A fitted model's guesses for real and hypothetical materials (not calculations).

With ML-r²SCAN, we obtain for a neutral vacant Al site in triclinic Ca3Al2Sb2 in P-1, triclinic (Al-rich) an E_form of 0.9 eV.
With ML-r²SCAN+rVV10 with HSE06 band edges, we obtain for the rhombohedral Ni3S2(01-12)/cubic Ca3SnO(110) interface (remark: this method failed a lab check) an n-type barrier height of 0.7 eV.
Calculations on the In0.4375Ga0.5625As/Zn0.6875Cd0.3125Se0.8125Te0.1875 heterojunction on InP(001) with ML-HSE06 + spin-orbit coupling (remark: this method failed a lab check) yield a conduction band step from In0.4375Ga0.5625As to Zn0.6875Cd0.3125Se0.8125Te0.1875 of 0.4 eV.
Calculations on the (01-12) facet of rhombohedral Na2LiAu4 in R-3m, rhombohedral with ML-BEEF-vdW, on RPBE's structures yield an adsorption energy ΔE_O calculated with the BEEF-vdW functional of 0.8 eV.
With ML-r²SCAN+rVV10 with HSE06 band edges, we obtain for the orthorhombic Ir3Si4(100)/Sr2SnO4(011) [Imma] [spinel (111)] interface (remark: this method failed a lab check) an n-type barrier height of 0.3 eV.
With an ML model of a dielectric-dependent hybrid + spin-orbit coupling, we obtain for the La0.5Y0.5ScO3/KTaO3 heterojunction on BiAlO3(001) (remark: this method failed a lab check) a conduction band step from La0.5Y0.5ScO3 to KTaO3 of -2.7 eV.
With ML-r²SCAN, we obtain for a-B78P12Ca10 (remark: a learned potential made the glass) a density of 3.8 g/cm^3.
With ML-HSE, we obtain for orthorhombic Nb7Au2S2 in Imm2, orthorhombic a predicted band gap of 0.0 eV.
Calculations on a neutral vacant Si site in monoclinic Zn2GaSi in P2_1/m, monoclinic (Si-rich) with ML-r²SCAN yield an E_form of 0.4 eV.
With ML-r²SCAN+rVV10, we obtain for amorphous Al48Ta32La20 oxide (remark: a learned potential made the glass) an energy of formation of -3.3 eV/atom.
Calculations on the orthorhombic Mg2SiO4(010)/tetragonal ScVO4(101) interface with ML-r²SCAN+rVV10 with HSE06 band edges yield a valence band step from ScVO4 to Mg2SiO4 of 0.1 eV.
With ML-r²SCAN+rVV10, we obtain for a-Se35Si33Ge32 (remark: a learned potential made the glass) a density of 4.0 g/cm^3.